Compound & Space group & System & Method & Result \\
\hline
SrCd(SeO4)2 & R-3 & at 300 K & ML-DFT-r2SCAN & frequency at which the normalised accumulated lattice thermal conductivity reaches 90% 207 cm-1 \\
ScMg3 & I4/mmm & - & ML-DFT-r2SCAN & Im ε$_{inter}$ at ħω = 1 eV 34 \\